Surrogate-model predictions

| Formula | Space group | Case | Functional | Remark | Result |
|---|---|---|---|---|---|
| α-quartz SiO2 | P3221 | F_O-P_O pair | ML-HSE06 | shallow levels aren't counted | location of ε(+3/+2) above the valence band edge 0.12 eV |
| wurtzite AlN | P63mc | single Sn atom replacing Al next to the Ca-on-Al substitution | ML-HSE06 | - | binding energy (positive if they attract) (Ca_Al(-1) + Sn_Al(-1) → Ca_Al–Sn_Al(-2)) -0.23 eV |
| SiGe, ordered as zinc blende (the real alloy is random) | - | Au substituting for Si directly beside the Ge vacancy | ML-predicted HSE06 | shallow levels aren't counted | position of the -1/-2 level above the VBM 0.78 eV |
| zinc-blende GaAs | - | Re substituting for Ga beside C on the As site | surrogate HSE06 | shallow levels aren't counted | ε(0/-1) referenced to the valence band edge 1 eV |
| AlAs | F-43m | vacancy-mediated Re diffusion, zinc-blende, on Al's site, paired with a vacancy of Al, charge +1 | ML-predicted HSE06 | - | migration energy 2.44 eV |
| cubic ZnS | - | Ca_Zn-V_Zn pair | ML-HSE06 | shallow levels aren't counted | distance of the 0/-2 level below the conduction band 2.33 eV |
| sapphire (Al2O3) | - | Nb_Al-V_Al complex | surrogate HSE06 | - | association energy for Nb_Al(+2) + v_Al(-1) → Nb_Al–v_Al(+1) 1.85 eV |
| 4H-SiC | P63mc | Bi substituting for C with Be substituting for Si as its nearest neighbour | ML-predicted HSE06 | shallow levels aren't counted | transition level above valence band (+1/0) 0.61 eV |
| wurtzite GaN | P63mc | Mn at a site normally held by Ga and Fe substituting for Ga on neighbouring sites | estimated HSE06 | - | charge-conserving binding energy for Fe_Ga(0) + Mn_Ga(-1) → Fe_Ga–Mn_Ga(-1) 0.22 eV |
| rock-salt MgO | - | F replacing an O atom paired with P substituting for Mg | ML-HSE06 | shallow levels aren't counted | +4/+2 charge-state transition energy above the VBM 2.36 eV |
| GaSb | - | diffusing Si interstitials [0], zinc-blende | ML-predicted r2SCAN | - | activation energy for migration 0.58 eV |
| wurtzite ZnO | - | V_Zn vacancy beside Se on the O site | surrogate HSE06 | shallow levels aren't counted | (+2/0) level measured from the valence band maximum 1.02 eV |
| beta-Ga2O3 | - | Cr interstitial and F on the O sublattice side by side | ML-HSE06 | shallow levels aren't counted | thermodynamic +2/+1 level above the valence band 3.27 eV |
| c-BN | - | S-on-N substitution and Cl on the N sublattice side by side | surrogate HSE06 | shallow levels aren't counted | location of ε(+3/+1) above the valence band edge 4.1 eV |
| C | Fd-3m | interstitial C atom next to Pt on the C sublattice | ML-estimated HSE06 | - | equilibrium binding energy at the valence band's top 3.13 eV |
| cuprite Cu2O | - | interstitial As atoms carrying total charge +3 | ML-HSE06 | - | diffusion barrier 1.01 eV |